Formula & Symmetry & Case & Theory & Remark & Result \\
\hline
amorphous zirconium tungsten calcium oxide (W/(Zr+W+Ca) = 0.26, Ca/(Zr+W+Ca) = 0.07) & - & - & ML-r2SCAN with HSE06's shift & a learned potential made the glass; this method failed a lab check & estimated Tauc gap 4.26 eV \\
amorphous SiAlON (33.2 at.% Si, 2.5 at.% Al, 52.7 at.% O and 11.6 at.% N) & - & - & ML-r2SCAN+rVV10 & a learned potential made the glass & formation energy -2.56 eV/atom \\
ScTi$_3$Fe$_8$ & R3m, #160 & - & ML-DFT (r2SCAN) & - & plasma frequency 3.51 eV \\
Dy$_2$MgZnS$_5$ & Cmc2$_1$, #36 & (010) face, from the bulk band edges & ML-hybrid DFT (HSE06) & 4f levels left out & ionization energy 6.79 eV \\
amorphous zirconium silicon lanthanum oxide (Si/(Zr+Si+La) = 0.3, La/(Zr+Si+La) = 0.17) & - & - & ML-DFT (r2SCAN) & a learned potential made the glass & static dielectric constant 16.7 \\
Zn$_7$BeTeSe$_7$ & P3m1, #156 & neutral vacancy on the Se sublattice (V$_{\mathrm{Se}}$), Se-rich chemical potentials & ML-r2SCAN+rVV10 & - & formation energy 3.67 eV \\
ordered Hf$_{0.5}$Zr$_{0.5}$Ag$_3$ & Pmm2, #25 & - & ML-DFT (r2SCAN) & - & mean linear thermal expansion at 300 K 14.2 ppm/K \\
YMgInGa & Pmmm & - & ML-DFT (r2SCAN) & - & shear modulus 47.5 GPa \\
amorphous SiBiAlCaON (21.6 at.% Si, 7.6 at.% Bi, 6.4 at.% Al, 4.4 at.% Ca, 43.3 at.% O and 16.8 at.% N) & - & - & ML-r2SCAN+rVV10 & a learned potential made the glass & Young's modulus 98 GPa \\
Tl$_2$CuAsO$_4$ & P2$_1$/c, #14 & - & ML-r2SCAN+rVV10 & - & bulk modulus 26.2 GPa \\
Y$_6$SI$_{10}$ & P-1, #2 & (001) face, from the bulk band edges & ML-r2SCAN+rVV10 & - & ionization energy 3.96 eV \\
BaAg$_2$V$_4$O$_{12}$ & P4/nbm, #125 & - & ML-hybrid DFT (HSE06) & - & electronic permittivity 3.83 \\
Ca$_3$Fe$_6$Ge$_5$ & P6$_3$/m, #176 & - & ML-DFT (r2SCAN) & - & shear modulus 46.0 GPa \\
MgZr3CN3 & Pm-3m & - & ML-DFT (r2SCAN) & - & formation energy -1.58 eV per atom \\
bixbyite-type Tm$_2$S$_3$ & - & - & ML-DFT (r2SCAN) & - & electronic permittivity 5.37 \\
Fe2Al2Si3 & Pc & - & ML-DFT (r2SCAN) & - & plasma frequency 2.02 eV \\
Mn$_2$FeRhSi & P2$_1$, #4 & - & ML-hybrid DFT (HSE06) & - & estimated band gap 0.00 eV \\
sulvanite-type Cu$_3$VSe$_4$ & - & Co-for-Cu substitution (Co$_{\mathrm{Cu}}$) & ML-r2SCAN with HSE06 band edges & further charges may be stable & transition level above valence band (+1/0) 0.32 eV \\
K$_2$Sr$_2$Bi$_2$Sb$_2$O$_9$ & P2$_1$3, #198 & - & ML-DFT (r2SCAN) & - & electronic permittivity by r2SCAN 3.76 \\
SrZr(PO$_4$)$_2$ & P-1, #2 & - & ML-DFT (r2SCAN) & - & mean linear thermal expansion at 300 K 10.2 ppm/K \\
Bi & R-3m, #166 & platinum dissolved at low concentration & ML-r2SCAN+rVV10 & - & heat of solution from its element 0.73 eV \\
NaAg2AsCl6 & R3 & - & ML-r2SCAN+rVV10 & - & formation energy -1.00 eV per atom \\
LaMoO$_5$ & Fmmm, #69 & (013) face, from the bulk band edges & ML-hybrid DFT (HSE06) & - & ionization energy 7.85 eV \\
VB on top of CdS(0001) & - & - & ML-DFT (r2SCAN) & - & interface energy 1.45 J/m² \\
NaKPa2Te6 & Fm-3m & - & ML-r2SCAN+rVV10 & - & formation energy -0.97 eV per atom \\
In2MgBr8 & C2/m & - & ML-r2SCAN+rVV10 & - & electron effective mass 0.43 electron masses \\
Cu$_2$CdSiTe$_3$S & Cm, #8 & temp. 300 K & ML-DFT (r2SCAN) & - & isotopically pure lattice thermal conductivity 3.6 W/(m K) \\
Ca2HfO4 & Pbca & interstitial Pd & an ML model of the study of a defect (r2SCAN, against HSE06's band edges) & further charges may be stable & defect's formation energy in mid-gap, under the growth that favours it 3.97 eV \\
ordered Mg$_{0.5}$Zn$_{0.5}$As$_2$ & F222, #22 & (010) face & ML-DFT (r2SCAN) & - & ionization energy 4.95 eV \\
schafarzikite-type CoSb$_2$O$_4$ & - & - & ML-r2SCAN+U and HSE06 & - & electronic permittivity 4.37 \\
ordered Hg$_{0.8}$Zn$_{0.2}$S & R3m, #160 & S-on-Zn antisite defect (S$_{\mathrm{Zn}}$) & ML-hybrid DFT (HSE06) & further charges may be stable & transition level above valence band (+1/0) 0.49 eV \\
Ca$_2$NI & P6$_3$/mmc, #194 & - & ML-DFT (r2SCAN) & - & electron effective mass 0.64 electron masses \\